formula & symmetry & method & remark & result \\
\hline
amorphous C72La20Sc8 oxynitride with 20% N & - & ML-r2SCAN & a learned potential made the glass & estimated gap with tail states 3.2 eV \\
Sc$_4$SiBr$_6$ & Pbam & ML-r2SCAN & - & bulk modulus 20 GPa \\
InP0.4375Sb0.5625/InP on GaSb(110) & - & ML-HSE06+SOC & this method failed a lab check & electron barrier from the first layer into the second -0.3 eV \\
Ca$_{0.9}$Zr$_{0.1}$O$_{1.1}$/Si stack & - & ML-r2SCAN with hybrid band edges & a learned potential made the glass; this method failed a lab check & electron barrier 1.2 eV \\